Rough figures, taken from calculations and perturbed at random.

For an orthorhombic BaGeO₃(001)/cubic CaSe(100) heterostructure, the conduction-band edge of BaGeO₃ above that of CaSe expected from approximate r2SCAN+rVV10 with HSE06 band edges is about 0.04 eV.
The value we adopt for the approximate r2SCAN+rVV10 with HSE06 band edges conduction-band edge of LaCuO₂ above that of SrNiF₆ of a rhombohedral LaCuO₂(011̄2)/rhombohedral SrNiF₆(101̄0) heterostructure is about 2.45 eV.
Modelling a rock-salt MgO(100)/monazite NdPO₄(011) heterostructure (remark: 4f levels left out) with approximate r2SCAN+rVV10 with HSE06 band edges, one finds that the conduction-band edge of MgO above that of NdPO₄ is 0.49 eV.
Going by approximate r2SCAN+rVV10 with HSE06 band edges, the conduction-band edge of BaO₂ above that of AlAs for I4/mmm BaO2(001) on F-43m AlAs(100) should be about 1.90 eV.
If you need the conduction-band edge of ZnS above that of GeTe for a cubic ZnS(110)/rhombohedral GeTe(112̄0) heterostructure, approximate r2SCAN+rVV10 with HSE06 band edges gives about 0.96 eV.
System: a cubic CaF₂(111)/orthorhombic KCuO₂(010) heterostructure; functional: approximate r2SCAN+rVV10 with HSE06 band edges; conduction-band edge of CaF₂ above that of KCuO₂: 1.54 eV.
The table lists the approximate r2SCAN+rVV10 with HSE06 band edges conduction-band edge of BiVO₄ above that of Bi₂Te₂S for C2/c BiVO4(010) on R-3m Bi2Te2S(0001) as about 0.69 eV.
At the approximate r2SCAN+rVV10 with HSE06 band edges level, the conduction-band edge of Bi₂O₃ above that of PbS for a monoclinic Bi₂O₃(101̄)/cubic PbS(111) heterostructure is 0.8 eV.
Method: approximate r2SCAN+rVV10 with HSE06 band edges; property: conduction-band edge of SrSiO₃ above that of GeTe; structure: a monoclinic SrSiO₃(101̄)/cubic GeTe(111) heterostructure; value: 1.96 eV.
Going by approximate r2SCAN+rVV10 with HSE06 band edges, the conduction-band edge of Na₂Te above that of Zn₂PN₃ for an antifluorite Na₂Te(110)/wurtzite-derived Zn₂PN₃(100) heterostructure should be -1.0 eV.
The approximate r2SCAN+rVV10 with HSE06 band edges data give the conduction-band edge of ZrO₂ above that of InGaSb₂ for a cubic ZrO₂(110)/tetragonal InGaSb₂(112) [zincblende (110)] heterostructure as about 1.42 eV.
System: a tetragonal Na₂HgO₂(001)/tetragonal CuBSe₂(103) heterostructure; functional: approximate r2SCAN+rVV10 with HSE06 band edges; conduction-band edge of Na₂HgO₂ above that of CuBSe₂: about -0.6 eV.
For a cubic Xe(111)/monoclinic Ta₂O₅(100) heterostructure, we find the approximate r2SCAN+rVV10 with HSE06 band edges conduction-band edge of Xe above that of Ta₂O₅ to be 3.05 eV.
The approximate r2SCAN+rVV10 with HSE06 band edges number for the conduction-band edge of ZnO above that of MoTe₂ of a hexagonal ZnO(101̄0)/hexagonal MoTe₂(0001) heterostructure is -0.21 eV.
Applied to P-3m1 CaZn2P2(0001) on P213 OsSi(100), approximate r2SCAN+rVV10 with HSE06 band edges gives the conduction-band edge of CaZn₂P₂ above that of OsSi as 0.10 eV.
Based on approximate r2SCAN+rVV10 with HSE06 band edges, the conduction-band edge of Ag₂SO₄ above that of InP for Fddd Ag2SO4(011) on F-43m InP(110) is estimated at -0.3 eV.
